Machine-learning estimates for real and hypothetical materials:

We ran ML-r²SCAN+rVV10 and r²SCAN on tetragonal I₃K₂N₉Na₄ (#127) and found that its conduction-band polaron mass is 1.7 m_e.